According to ML-r²SCAN, the (0001) PdBi surface (P63/mmc) has a mean in-plane tensile surface stress of 1.28 N/m. According to ML-r²SCAN, Zr15Co9B2C (P4/mmm) has a spin polarization at the Fermi level of 14 %. According to ML-r²SCAN, Mg5Sc8TiSb2Ru2 (Imm2) has a cohesion energy calculated with SO coupling of 3.88 eV/atom. At the ML-r²SCAN level, Li2Mg3Zn3Ag4As2P4 (Cc) shows a longitudinal acoustic velocity of 4.82 km/s. At the ML-r2SCAN+rVV10 level, K8Na6MgI8Cl8 (P21/c) shows an energy separation between the two highest valence bands of 0.002 eV. At the ML-r²SCAN level, Sc3CuRu2Sn3 (P-62m) shows a density ρ of 7.57 g/cc. At the ML-r²SCAN level, CoNi7Cu4 (C2/m) shows a density ρ of 9.3 g/cc. According to ML-DD-r2SCANH with spin-orbit coupling, ScSe3 (P-1) has an excess of the smallest direct bandgap over the fundamental bandgap at the DD-r2SCANH level of 0.255 eV. At the ML-r²SCAN level, Rh5Al6 (Immm) shows a T_lum (film thickness 10 nm) of 30.4 %. At the ML-r²SCAN level, Tm2Hg3Ga9 (Cmcm) shows a resistivity × MFP along the best axis of 15.7 ×10⁻¹⁶ Ω m². According to ML-r2SCAN shifted to the HSE06 gap, AgTeF5 (Cc) has a direct absorption coefficient at 589 nm of 0.0 per μm. According to ML-r²SCAN, Ba6In2Sn (Immm) has a spectral reflectance R(λ) at 550 nm of 45.3 %.